Estimated by a model fitted to DFT

ML-estimated HSE06 hybrid DFT predicts that a Cl interstitial defect paired with substitutional Al on the Ca site in alpha-CaF2 (remark: shallow levels aren't counted) has a (3+/2+) defect level below the bottom of the conduction band of 9.02 eV.

surrogate HSE06 hybrid DFT gives a Na interstitial defect paired with a C self-interstitial in 4H-SiC (remark: shallow levels aren't counted) a (+/0) defect level below the bottom of the conduction band of 1.38 eV.

ML-HSE06 hybrid DFT gives substitutional Ta on the W site paired with substitutional La on the W site in 2H-WSe2 (remark: shallow levels aren't counted) a (+/0) defect level below the bottom of the conduction band of 1.35 eV.

surrogate HSE06 hybrid DFT predicts that substitutional Zr on the Si site paired with substitutional Ti on the Hf site in tetragonal HfSiO4 (space group I41/amd) (remark: shallow levels aren't counted) has a (-/2-) defect level below the bottom of the conduction band of 1.1 eV.

ML-estimated HSE06 hybrid DFT gives a Cu interstitial defect paired with a vacancy on the O sublattice in wurtzite ZnO (remark: shallow levels aren't counted) a (3+/+) defect level below the bottom of the conduction band of 1.56 eV.

ML-predicted HSE06 hybrid DFT gives Be on Ti's site next to Cu on Sr's site in tetragonal SrTiO3 (space group I4/mcm) (remark: shallow levels aren't counted) a (0/2-) defect level below the bottom of the conduction band of 2.39 eV.

ML-predicted HSE06 hybrid DFT gives substitutional S on the O site paired with substitutional Al on the Sn site in alpha-SnO (remark: shallow levels aren't counted) a (0/-) defect level below the bottom of the conduction band of 0.28 eV.

surrogate HSE06 hybrid DFT predicts that a vacancy on the O sublattice paired with substitutional Re on the Ga site in monoclinic Ga2O3 (remark: shallow levels aren't counted) has a (4+/3+) defect level below the bottom of the conduction band of 2.36 eV.